compound	theory	ΔG_seg (bulk → GB) [eV]
Ta in Rh at 850 K	ML-r²SCAN	-0.18
tantalum containing dissolved rhenium at 850 kelvin	ML-r²SCAN	-0.13
molybdenum containing dissolved oxygen at 700 kelvin	ML-r²SCAN	-2.66
Mg in Al at 550 K	ML-r²SCAN	-0.32
cobalt containing dissolved boron at 400 kelvin	ML-r²SCAN	-1.47
nickel containing dissolved scandium at 550 kelvin	ML-r²SCAN	-0.95
tungsten containing dissolved germanium at 500 kelvin	ML-r²SCAN	-1.52
molybdenum containing dissolved technetium at 550 kelvin	ML-r²SCAN	-0.39
aluminum containing dissolved sulfur at 750 kelvin	ML-r²SCAN	-1.03
iridium containing dissolved platinum at 800 kelvin	ML-r²SCAN	-0.31
copper containing dissolved phosphorus at 700 kelvin	ML-r²SCAN	-0.85
copper containing dissolved mercury at 500 kelvin	ML-r²SCAN	-0.54
iridium containing dissolved lead at 650 kelvin	ML-r²SCAN	-1.30
gold containing dissolved cadmium at 900 kelvin	ML-r²SCAN	-0.22
titanium containing dissolved arsenic at 600 kelvin	ML-r²SCAN	-0.46
gold containing dissolved palladium at 900 kelvin	ML-r²SCAN	-0.06
Te in Pt at 400 K	ML-r²SCAN	-0.81
Te in Rh at 450 K	ML-r²SCAN	-0.95
Hg in Ta at 600 K	ML-r²SCAN	-0.50
tantalum containing dissolved gold at 600 kelvin	ML-r²SCAN	-0.55
rhodium containing dissolved cadmium at 600 kelvin	ML-r²SCAN	-0.60
tungsten containing dissolved potassium at 900 kelvin	ML-r²SCAN	-2.68
Ru in Al at 700 K	ML-r²SCAN	-0.48
aluminum containing dissolved sodium at 550 kelvin	ML-r²SCAN	-0.81
silver containing dissolved iodine at 450 kelvin	ML-r²SCAN	-0.67
Ge in Cu at 500 K	ML-r²SCAN	-0.39
nickel containing dissolved iridium at 500 kelvin	ML-r²SCAN	-0.21
palladium containing dissolved phosphorus at 850 kelvin	ML-r²SCAN	-1.25
nickel containing dissolved iridium at 850 kelvin	ML-r²SCAN	-0.20
La in Pt at 800 K	ML-r²SCAN	-1.36
Se in Cu at 800 K	ML-r²SCAN	-0.79
ruthenium containing dissolved tin at 400 kelvin	ML-r²SCAN	-0.71